Estimates, from a fitted model

Each compound, then its ML-estimated energy gap [electron volts]
Rb2NaScCl6, 5.4
Cd$_{6}$Cs$_{2}$GeTe$_{3}$Se$_{6}$, 1.7
MgO$_{0.99}$F$_{0.01}$, 7.8
IrTi$_{2}$RbO$_{6}$ (P4mm), 1.9
La$_{0.7}$Bi$_{1.3}$Se$_{3}$, 0.50
Ba$_{3}$P$_{3.9}$As$_{0.1}$O$_{9}$, 4.4
Hg0.92Cd0.08S, 1.3
Rb$_{1.2}$K$_{0.8}$WO$_{4}$, 5.5